Machine-learning estimates, not calculations

film of SrTiO3(100) (Pm-3m) on Cu3VSe4(100) (P-43m)
functional: estimated r²SCAN+rVV10
work of separation: 1.01 J/m²

Pm-3m RuAl(110) on R-3m RbHoO2(0001)
functional: estimated r²SCAN+rVV10
remark: this method failed a lab check: work of separation
work of separation: 0.42 J/m²

film of PdTe2(0001) (P-3m1) on SnTe(111) (Fm-3m)
functional: estimated r²SCAN+rVV10
remark: this method failed a lab check: work of separation
work of separation: 0.41 J/m²

film of NiSi(001) (Pnma) on Na2PtO2(011) (Immm)
functional: estimated r²SCAN+rVV10
remark: this method failed a lab check: work of separation
work of separation: 0.92 J/m²

film of Pt(100) (Fm-3m) on V(100) (Im-3m)
functional: estimated r²SCAN+rVV10
work of separation: 5.69 J/m²

Pb(001)/MnP-structured PtSi(111) stack
functional: estimated r²SCAN+rVV10
remark: this method has passed no lab check, and failed one on pairs that react
work of separation: 1.4 J/m²

Zr(0001)/fluorite-structured CaF2(110) stack
functional: estimated r²SCAN+rVV10
remark: this method failed a lab check: a work of adhesion's change between two substrates
work of separation: 1.05 J/m²

film of ZrRu(111) (Pm-3m) on InS(010) (Pnnm)
functional: estimated r²SCAN+rVV10
remark: this method failed a lab check: work of separation
work of separation: 3.21 J/m²

film of Ti(10-10) (P63/mmc) on MgB2(10-11) (P6/mmm)
functional: estimated r²SCAN+rVV10
work of separation: 3.94 J/m²

film of LiNbO2(0001) (P63/mmc) on LaYO3(110) (Pnma)
functional: estimated r²SCAN+rVV10
work of separation: 1.36 J/m²

film of TaSe3(001) (P21/m) on Tc(10-11) (P63/mmc)
functional: estimated r²SCAN+rVV10
work of separation: 2.67 J/m²

film of Pd7Se2(001) (P21/c) on BaNbO3(100) (Pm-3m)
functional: estimated r²SCAN+rVV10
work of separation: 1.68 J/m²